ML-DFT (r2SCAN) predicts that Sc₂Mo₂₁B₆ in Fm3̄m, No. 225 has a Drude plasma frequency calculated with r2SCAN of 3.07 eV.

ML-DFT (r2SCAN) predicts that TbThAl₃SiAg₄ in P3̄m1, No. 164 has an intrinsic resistivity at 300 K of 25.8 micro-ohm cm.

ML-DFT (r2SCAN) gives W₇Mn₅(130) in Cmmm, No. 65 an E_surf of 2.92 J m-2.

an ML model of the study of adsorption in HSE06+D4 (starting from r2SCAN's structures) gives LaFe₂P₂(001) in I4/mmm, No. 139 an adsorption energy E_ads of OH calculated using HSE06 with the D4 dispersion correction of -2.04 eV.